ML estimates for known or invented materials (not simulated directly).

With ML-r2SCAN, we obtain for triclinic Li8Zr6Si5O26 (100) (space group P-1, no. 2) (from the bulk band edges) an ionization energy of 7.13 eV. With ML-HSE06, we obtain for the (100) surface of CdGe2O5 (space group P-1) (from the bulk band edges) an ionization energy of 8.58 eV. Calculations on rhombohedral molybdenum lanthanum oxide MoLaO3 (11-20) (space group R-3c, no. 167) (from the bulk band edges) with ML-r²SCAN+U yield an ionization energy of 4.39 eV. With ML-HSE06, we obtain for monoclinic Na2CdGeSeS3 (010) (space group Cm, no. 8) (from the bulk band edges) an ionization energy of 6.29 eV. Calculations on the (110) surface of HfUO4 (space group I41md) (from the bulk band edges) with ML-HSE06 yield an ionization energy of 5.75 eV. Calculations on trigonal thallium hafnium fluoride Tl2HfF6 (0001) (space group P-3m1, no. 164) (from the bulk band edges) with ML-r2SCAN yield an ionization energy of 7.33 eV. With ML-r2SCAN, we obtain for the (100) surface of SrCaZn2Se4 (space group Pnma) (from the bulk band edges) an ionization energy of 5.15 eV. Calculations on the (10-10) surface plane of hexagonal silica (SiO2) (space group P6122, no. 178) (from the bulk band edges) with ML-r2SCAN yield an ionization energy of 9.05 eV. With ML-r²SCAN+U, we obtain for monoclinic Fe2NiB2O6 (10-1) (space group P21/c, no. 14) (from the bulk band edges) an ionization energy of 5.10 eV. With ML-r2SCAN, we obtain for the (10-1) surface plane of monoclinic barium monofluorophosphate (BaPO3F) (space group P21/c, no. 14) (from the bulk band edges) an ionization energy of 6.94 eV. Calculations on tetragonal Zr3SiO8 (103) (space group I-42m, no. 121) (from the bulk band edges) with ML-r2SCAN yield an ionization energy of 7.66 eV. With ML-r2SCAN, we obtain for the (110) surface plane of cubic ceria (CeO2) (space group Fm-3m, no. 225) (from the bulk band edges) an ionization energy of 5.72 eV. Calculations on monoclinic GeMo2O8 (001) (space group C2/m, no. 12) (from the bulk band edges) with ML-HSE06 yield an ionization energy of 9.75 eV. Calculations on the (201) surface of HfGe4O10 (space group Pnnm) (from the bulk band edges) with ML-r2SCAN yield an ionization energy of 8.09 eV. Calculations on monoclinic Sr2Cd(BO3)2 (11-2) (space group C2/m, no. 12) (from the bulk band edges) with ML-HSE06 yield an ionization energy of 6.23 eV. Calculations on rhombohedral magnesium cobalt aluminum oxide Mg8CoAl15O32 (10-11) (space group R-3m, no. 166) (from the bulk band edges) with ML-r2SCAN yield an ionization energy of 5.66 eV. With ML-r²SCAN+U, we obtain for monoclinic Rb6Gd2Cu9BiF33 (11-2) (space group P21/c, no. 14) (from the bulk band edges) an ionization energy of 6.60 eV. With ML-HSE06, we obtain for trigonal BaB3N3F2 (0001) (space group P-3, no. 147) (from the bulk band edges) an ionization energy of 6.15 eV. With ML-r²SCAN+rVV10, we obtain for the (0001) surface plane of rhombohedral selenium (Se) (space group R-3, no. 148) (from the bulk band edges) an ionization energy of 5.21 eV. Calculations on triclinic In3AsS6 (010) (space group P1, no. 1) (from the bulk band edges) with ML-r²SCAN+rVV10 yield an ionization energy of 6.25 eV. With ML-r2SCAN, we obtain for orthorhombic RaCu2Si2O7 (001) (space group Pnma, no. 62) (from the bulk band edges) an ionization energy of 5.62 eV. Calculations on tetragonal Ag2MgSiSe4 (001) (space group I-42m, no. 121) (from the bulk band edges) with ML-HSE06 yield an ionization energy of 5.49 eV. Calculations on defect-spinel aluminum sulfide (110) (from the bulk band edges) with ML-r2SCAN yield an ionization energy of 6.36 eV.